crystalline La3Zr on amorphous HfSiO4 with 4.5 O/nm² between them by ML-DFT-r2SCAN (remark: a learned potential made the glass; this method failed a lab check) → effective work function 3.61 eV
K2S(110)/Zn2SnO4(001) [spinel (100)] interface by ML-r²SCAN+rVV10 with HSE06 band edges → valence offset (film less substrate) 0.91 eV
ScMg3N3 [R-3, #148], Sc diffusion via vacancies, ion charge: 1, path: the easiest by ML-r²SCAN on a learned potential's paths → migration barrier 2.67 eV
single-layer PtTe2/TaC(100) interface by ML-r²SCAN+rVV10 → unrelaxed work of separation 0.96 J/m²
Co6Al4O15 [R3, #146] by ML-DD-RSH-CAM → predicted band gap 4.50 eV
AlY5N6 [C2/m, #12] by ML-DFT-r2SCAN → electronic permittivity 8.3
Y2SiN [P63/mmc, #194] by ML-DFT-r2SCAN → shear modulus 70 GPa
a-Nb0.77La0.23Ox by ML-r²SCAN+rVV10 (remark: a learned potential made the glass) → density 4.88 g/cm³
a-Mg0.9Nb0.1Ox by ML-r²SCAN+rVV10 (remark: a learned potential made the glass) → Young's modulus 123 GPa
4H-SiC with an a-B0.8In0.2O1.5 overlayer by ML-r²SCAN with hybrid band edges (remark: a learned potential made the glass; this method failed a lab check) → electron barrier 0.73 eV
Zr2Ba5N6 [P-1, #2] by ML-DFT-r2SCAN → electron effective mass 0.70 electron masses
(101)-oriented Pd4Mo2Cu2Nb surface [C222, #21] by ML-DFT-r2SCAN → work function 4.63 eV
MgZn3Se4 [P-43m, #215], antisite Zn on the Mg sublattice, at the allowed chemical potentials that minimize its formation energy by ML-r²SCAN with HSE06 band edges (remark: further charges may be stable) → formation energy with Fermi level in mid gap -0.06 eV
ZnMn2Sr4SiS9 [P-1, #2] by ML-r²SCAN+rVV10 → bulk modulus 50.4 GPa
Fm-3m Co(110) on Fm-3m RbCl(100) by ML-r²SCAN+rVV10 with HSE06 band edges (remark: this method failed a lab check) → electron barrier 1.81 eV
(10-10)-oriented MgBa2H6 surface [P-3m1, #164], from the bulk band edges by ML-DFT-r2SCAN → ionization energy 3.14 eV